Formula	Functional	ρ [g/cm^3]
amorphous La–Sr–Si–O (17 at.% La, 13 at.% Sr, 10.5 at.% Si and 59.5 at.% O)	an ML model of a learned potential	4.87
amorphous Si–Sc–Al–Ta–O (19.5 at.% Si, 12.4 at.% Sc, 2.1 at.% Al, 1.4 at.% Ta and 64.5 at.% O)	an ML model of a learned potential	2.96
amorphous Al–Ta–Y–O–N (21.8 at.% Al, 11.2 at.% Ta, 3.3 at.% Y, 59.9 at.% O and 3.8 at.% N)	an ML model of a learned potential	5.10
amorphous GaGeTe (atomic ratio Ga:Ge:Te = 4:26:70)	an ML model of a learned potential	5.31
amorphous Si66Y34 oxynitride with 30% N	an ML model of a learned potential	3.60
amorphous Si–Mg–O (26.7 at.% Si, 9.9 at.% Mg and 63.4 at.% O)	an ML model of a learned potential	2.36
amorphous Si66Y22Sc12 oxide	an ML model of a learned potential	3.03
amorphous Y–Mg–Zn–O (24.6 at.% Y, 17.1 at.% Mg, 2.2 at.% Zn and 56.1 at.% O)	an ML model of a learned potential	4.36
amorphous GaGeAsSe (atomic ratio Ga:Ge:As:Se = 14:27:22:37)	an ML model of a learned potential	4.74
amorphous Ge67Ti17La16 oxide	an ML model of a learned potential	4.11
amorphous Si84Al8Y8 oxide	an ML model of a learned potential	2.42
amorphous Si–Y–O (23.9 at.% Si, 11.3 at.% Y and 64.8 at.% O)	an ML model of a learned potential	3.17
amorphous Ga–Ta–O (36.2 at.% Ga, 2.7 at.% Ta and 61.1 at.% O)	an ML model of a learned potential	4.60
amorphous Si–Mg–O–N (26 at.% Si, 12.2 at.% Mg, 56.8 at.% O and 4.9 at.% N)	an ML model of a learned potential	2.51
amorphous As$_{3}$S$_{2}$	an ML model of a learned potential	3.47
amorphous Si–Al–Ti–O–N (22.8 at.% Si, 11.6 at.% Al, 1.8 at.% Ti, 58 at.% O and 5.7 at.% N)	an ML model of a learned potential	2.47
amorphous GaSiAsTe (atomic ratio Ga:Si:As:Te = 11:25:12:52)	an ML model of a learned potential	4.52
amorphous GeSiTeSe (atomic ratio Ge:Si:Te:Se = 19:25:31:25)	an ML model of a learned potential	4.13
amorphous Ge–Y–Ti–O–N (29.3 at.% Ge, 6.1 at.% Y, 2.7 at.% Ti, 39.6 at.% O and 22.3 at.% N)	an ML model of a learned potential	4.26
amorphous Si–La–Ta–O (16.7 at.% Si, 10.9 at.% La, 6.5 at.% Ta and 65.9 at.% O)	an ML model of a learned potential	4.75
amorphous Si–Mg–Sc–Al–O (26.4 at.% Si, 5 at.% Mg, 2.9 at.% Sc, 1.4 at.% Al and 64.3 at.% O)	an ML model of a learned potential	2.39
amorphous Mg–Si–Ta–O–N (20.5 at.% Mg, 17.5 at.% Si, 4.7 at.% Ta, 37.2 at.% O and 20 at.% N)	an ML model of a learned potential	3.70
amorphous GeSeS (atomic ratio Ge:Se:S = 23:66:11)	an ML model of a learned potential	3.70
amorphous Sb65Ta24Y11 oxide	an ML model of a learned potential	5.17
amorphous Si90La10 oxynitride with 36% N	an ML model of a learned potential	3.06
amorphous Si–Sr–Ta–O (26.4 at.% Si, 5.6 at.% Sr, 2.8 at.% Ta and 65.3 at.% O)	an ML model of a learned potential	3.03
amorphous Si–La–Mg–O–N (22.6 at.% Si, 11.7 at.% La, 4.7 at.% Mg, 48.2 at.% O and 12.8 at.% N)	an ML model of a learned potential	4.02
amorphous GeSe (atomic ratio Ge:Se = 9:91)	an ML model of a learned potential	4.02
amorphous As26Ga9S54Te11	an ML model of a learned potential	3.49
amorphous Si–Sr–O (32.7 at.% Si, 1 at.% Sr and 66.3 at.% O)	an ML model of a learned potential	2.25
amorphous Si–La–Sc–O (14.1 at.% Si, 12.3 at.% La, 10.8 at.% Sc and 62.8 at.% O)	an ML model of a learned potential	4.30
amorphous GeSiAsSe (atomic ratio Ge:Si:As:Se = 8:9:13:70)	an ML model of a learned potential	3.78